Output of a DFT surrogate for possibly hypothetical materials (not simulated directly).

Ca3Mo on amorphous SiO2 by ML-r²SCAN (remark: a learned potential made the glass; this method failed a lab check) → WF_eff 3.01 eV
crystalline HfTaC2 gate electrode on HfO2, interfacial oxygen 4.5 nm⁻² by ML-r²SCAN (remark: a learned potential made the glass; this method failed a lab check) → WF_eff 3.61 eV
largely disordered AlIr on amorphous HfO2 by ML-r²SCAN (remark: a learned potential made the glass; this method failed a lab check) → WF_eff 4.05 eV
crystalline NbTiC2 on amorphous ZrO2 by ML-r²SCAN (remark: a learned potential made the glass; this method failed a lab check) → WF_eff 4.07 eV
W3Ru gate electrode on ZrO2 by ML-r²SCAN (remark: a learned potential made the glass; this method failed a lab check) → WF_eff 4.14 eV
Sn3Ca gate electrode on ZrO2 by ML-r²SCAN (remark: a learned potential made the glass; this method failed a lab check) → WF_eff 3.67 eV
largely disordered CaRh gate electrode on HfSiO4 by ML-r²SCAN (remark: a learned potential made the glass; this method failed a lab check) → WF_eff 3.71 eV
largely disordered NiTa on amorphous Al2O3 by ML-r²SCAN (remark: a learned potential made the glass; this method failed a lab check) → WF_eff 4.00 eV